Machine-learning estimates for real and hypothetical materials:

We ran ML-DFT-r2SCAN on tetragonal Sr2Ir4ZnSi3 [No. 115] and found that its plasma frequency is 3.81 eV.

When tetragonal SrNiGa9 [No. 87] is calculated with ML-DFT-r2SCAN, the plasma frequency is 4.52 eV.

We ran ML-DFT-r2SCAN on rhombohedral Li3Ca2 [No. 166] and found that its plasma frequency is 4.51 eV.

When trigonal Zr10Sc2Ga6Ir [No. 150] is calculated with ML-DFT-r2SCAN, the plasma frequency is 2.01 eV.